Neural-network predictions for possibly hypothetical materials (not calculations).

We ran ML-r²SCAN on the orthorhombic Ca16Y3Sb3Rh14 (010) surface in Pma2 and found that its vacuum work function is 2.78 eV.
We ran ML-r²SCAN+rVV10 with HSE06 band edges on a TmAu (100)/KBr (100) Schottky contact (remark: this method failed a lab check; 4f levels left out) and found that its Schottky barrier Φn is 0.56 eV.
When O-doped Pt at 450 K is calculated with ML-r²SCAN, the grain-boundary segregation free energy ΔG_seg is -0.57 eV.
When BaRaZrTe2S2 in Ibam is calculated with ML-r²SCAN+rVV10, the effective mass of holes is 0.60 m₀.
We ran ML-r²SCAN+rVV10 on a-Ge0.44Ga0.28S0.28 (remark: a learned potential made the glass) and found that its mass density is 4.50 g/cm^3.
We ran ML-r²SCAN on the tetragonal ScHfSi (104) surface in I4/mmm and found that its surface energy is 1.65 J m⁻².
When tetragonal Ca4AsPO in I4mm (temperature: 300 K) is calculated with ML-r²SCAN, the isotope-pure lattice thermal conductivity (LTC) is 2.51 W/m·K.
We ran an ML model of the study of a defect (r²SCAN+rVV10, against HSE06's band edges) on interstitial H (H_i) in NbRhSn half-Heusler (remark: further charges may be stable) and found that its E_f(defect) at EF = (EV + EC)/2 for the most favorable chemical potentials is 1.10 eV.
When orthorhombic Zr(HPO4)F2 in Pma2 is calculated with ML-HSE06, the predicted bandgap is 6.46 eV.
We ran ML-r²SCAN+rVV10 on a GaP (100)/AlN (10-10) stack (remark: this method failed a lab check) and found that its work of separation (WoS) is 1.78 J m⁻².
We ran ML-r²SCAN on CsKRuO4 in P21/m and found that its effective mass of holes is 30.0 m₀.
We ran ML-HSE06 on the orthorhombic ZnAs2 (100) surface in Pna21 (from the bulk band edges) and found that its valence band maximum below the vacuum level is 5.04 eV.
When a-La0.76Hf0.24O1.62 is calculated with ML-r²SCAN+rVV10 (remark: a learned potential made the glass), the formation energy is -3.72 eV/atom.
When hexagonal Sc6MnAs2 in P-62m is calculated with ML-r²SCAN, the shear modulus μ is 51 GPa.
When an isolated Pd impurity in bcc Cr is calculated with ML-r²SCAN, the enthalpy of solution from the pure element is 0.51 eV.
We ran ML-PBEsol on the (321) surface of SrNi3Sb3 in Pm-3 and found that its vacuum work function is 3.93 eV.